Formula; Space group; System; Method; Electron affinity (EA) [eV]
Rb3Ca2NbN4; C2/c; (001) surface, from the bulk band edges; ML-DFT-HSE06; -0.53
Ba3CaO4 (0001) surface; R-3c; from the bulk band edges; ML-DFT-HSE06; -0.23
RaZrS3; Pnma; (001) surface, from the bulk band edges; ML-DFT-HSE06; 4.50
CaGaNbO5 (31-1) surface; C2/m; from the bulk band edges; ML-DFT-r2SCAN; 3.74
ScCu3Fe4O12 (110) surface; Pna21; from the bulk band edges; ML-r2SCAN+U; 5.90
chalcopyrite AgTlTe2 (101) surface; -; from the bulk band edges; ML-DFT-HSE06; 4.92
plutonium tetrabromide (PuBr4); I41/amd; (101) surface plane, from the bulk band edges; ML-r2SCAN+rVV10; 6.49
Ni3Se4O10Cl2; C2/m; (021) surface, from the bulk band edges; ML-r2SCAN+U; 3.36
ReO3-type HfCaF6 (100) surface; -; from the bulk band edges; ML-DFT-HSE06; 1.71
LiSrSb (10-10) surface; P63/mmc; from the bulk band edges; ML-DFT-HSE06; 1.81
Os2Si2TeSe (10-2) surface; P21; from the bulk band edges; ML-DFT-HSE06; 3.95
Ni2ZrO5; R-3m; (10-17) surface, from the bulk band edges; ML-DFT-r2SCAN; 5.32
Ba5Pa4O15 (01-11) surface; P-3m1; from the bulk band edges; ML-DFT-HSE06; 0.76
Si2NCl5 (011) surface; P21/c; from the bulk band edges; ML-DFT-HSE06; 1.62
Mg2CdSeS2; Cmc21; (110) surface, from the bulk band edges; ML-DFT-r2SCAN; 3.72
Mg4PdO6 (11-20) surface; R-3c; from the bulk band edges; ML-DFT-HSE06; 2.51